Learned estimates of DFT results for known or invented materials:

[ML-DFT-r2SCAN] SrSc2GeSi [P4/nmm]: intensity reflection coefficient at 450 nm = 42.7 %